Machine-learning estimates, not calculations

- wurtzite GaN [P63mc], As_Ga-C_Ga pair: ML-HSE06 binding energy (positive if they attract) (Fermi level at the valence band's top) -0.28 eV
- monoclinic HfO2, first-neighbour pair formed by Lu at a site normally held by Hf and substitutional N on the O site: ML-predicted HSE06 binding energy of the -2 complex -0.42 eV
- diamond-cubic Ge [Fd-3m], Se_Ge-Sn_Ge pair: ML-estimated HSE06 binding energy at E_F = the conduction band's bottom 0.19 eV
- α-Al2O3, Zr_Al substitutional defect and the Cu_i defect side by side: ML-HSE06 pair binding energy for a Fermi level at the valence band's top -1.08 eV
- 3C-SiC, beryllium interstitial beside tellurium in place of one silicon atom: surrogate HSE06 defect-pair binding energy for Te_Si(+2) + Be_i(+2) → Te_Si–Be_i(+4) -1.89 eV
- zinc-blende GaAs, F on As's site next to In on Ga's site: ML-predicted HSE06 fixed-charge binding energy (q = 0) 0.62 eV
- monoclinic Ga2O3, Zn_Ga substitutional defect as a nearest neighbour of As substituting for O: ML-estimated HSE06 defect-pair binding energy for As_O(+1) + Zn_Ga(-1) → As_O–Zn_Ga(0) 0.72 eV